* NaSiB3 [P-43m], carriers: holes: ML-HSE06 with spin-orbit coupling where it matters, averaged at 300 K, over all directions direction-averaged hole mass from HSE06 0.52 m_0
* C8H6MoO3 (011) surface [P21/c], from the bulk band edges: ML-DFT-HSE06 IP 6.16 eV
* Mg2NF [I4mm]: ML-DFT-HSE06 predicted energy gap 3.31 eV
* LaZr2TiN2 [P-3m1]: ML-DFT-r2SCAN predicted energy gap 0.00 eV
* Pt4NiGa2 [R-3m]: ML-r2SCAN, quasi-harmonic to first order average linear CTE at 300 K (r2SCAN) 11.2 ppm/K
* CaYSc3Cd3Ni16 [P3m1]: ML-DFT-r2SCAN enthalpy of formation -0.30 eV/atom
* Sc3SiN [Cmcm]: ML-DFT-r2SCAN predicted energy gap 0.00 eV
* interface between Li and AlN(0001): ML-DFT-r2SCAN interfacial energy 1.26 J m-2
* interface between LaRh2 and Si(111): ML-r2SCAN with HSE06 band edges (remark: this method failed a lab check) n-type barrier height 0.57 eV
* glassy boron potassium silicon aluminum oxide (K/(B+K+Si+Al) = 0.31, Si/(B+K+Si+Al) = 0.15, Al/(B+K+Si+Al) = 0.04): ML-r2SCAN+rVV10 (remark: a learned potential made the glass) tensile modulus 28.7 GPa
* LiSc3Br8 [R-3m]: ML-r2SCAN+rVV10 shear modulus μ 12.3 GPa
* Pd4AgS [P21/m]: ML-DFT-r2SCAN unscreened plasma frequency 3.21 eV
* NdGd3W4Cl4O16 [P-1]: ML-r2SCAN+U and HSE06 ε_∞ 3.79
* Na2SnS3 [P21/c]: ML-r2SCAN+rVV10 enthalpy of formation -1.02 eV/atom
* SrInS2F [P4/mmm]: ML-DFT-r2SCAN ε_∞ 5.43
* crystalline Ti3WC4 gate on HfSiO4: ML-DFT-r2SCAN (remark: a learned potential made the glass; this method failed a lab check) Φ_m,eff 4.45 eV
* InAs/InGaAs (In fraction 0.375) on GaAs(001): ML-HSE06+SOC (remark: this method failed a lab check) CBO (In0.375Ga0.625As relative to InAs) 0.28 eV
* Al4As2Te3 [Imm2]: ML-r2SCAN+rVV10 bulk modulus B 45.8 GPa
* LuIr2(110) deposited on SrS(100): ML-r2SCAN+rVV10 (remark: this method failed a lab check) ideal work of separation 1.47 J m-2
* RaBi4Se7 [Cmcm], temperature: 300: ML-DFT-r2SCAN lattice contribution to the thermal conductivity at 300 K (directional average, single isotope per element, r2SCAN + BTE) 0.67 W/(m·K)
* SrCo2(PO4)2 [R-3]: ML-r2SCAN+U shear modulus μ 45.7 GPa
* La5RuPb2 [Pbam]: ML-r2SCAN+rVV10 unscreened plasma frequency 1.83 eV
* AlP(110) deposited on tetragonal GeO2(100): ML-r2SCAN+rVV10 (remark: this method failed a lab check) ideal work of separation 1.05 J m-2
* Sc2Ni2Hg [Pmn21]: ML-r2SCAN+rVV10 shear modulus μ 37.2 GPa
* SrCe2EuO6 [Pmn21]: ML-DFT-HSE06 enthalpy of formation -3.31 eV/atom
* ZrTa7 [P4/mmm], (110) surface: ML-DFT-r2SCAN surface formation energy 2.37 J m-2
* Zr8Bi [I4/mmm]: ML-DFT-r2SCAN predicted energy gap 0.00 eV
* glassy Se-Ge-Al (19 at.% Ge and 4 at.% Al, balance Se): ML-r2SCAN with HSE06's shift (remark: a learned potential made the glass; this method failed a lab check) predicted Tauc optical gap 1.71 eV
* PaTi3 (0001) surface [P63/mmc]: ML-DFT-r2SCAN work function Φ 4.09 eV
* TlTbSe2 [R-3m]: ML-r2SCAN+rVV10 effective mass of a hole (m*_h) 0.276 m_0
* InGaAs (In fraction 0.5)/CdMgSe (Cd fraction 0.75) on InP(001): ML-HSE06+SOC (remark: this method failed a lab check) VBO (In0.5Ga0.5As relative to Cd0.75Mg0.25Se) 0.95 eV
* LaTe(100) deposited on TaIrTe4(001): ML-r2SCAN+rVV10 (remark: this method failed a lab check) ideal work of separation 0.89 J m-2